Rough figures, taken from calculations and perturbed at random.

The approximate r2SCAN+rVV10 result for the unrelaxed work of separation of monolayer HfS2 on PdTe2 is about 0.17 J/m².
Next is 1L-PtSe2 supported on NbN(100) (remark: this method failed a lab check: a barrier's change between two contacts, against spectra), where approximate r2SCAN+rVV10 with HSE06 band edges puts the electron barrier at 0.72 eV.
We report the approximate r2SCAN activation energy of diffusion for V_Al-mediated Mn_Al diffusion in fcc Al (Fm-3m, #225) as 2.0 eV.
The approximate r2SCAN+rVV10 with HSE06 band edges value of the valence offset (film less substrate) for P-3m1 Ge2Sb2Te5(0001) on Fm-3m SrO(100) is 0.8 eV.
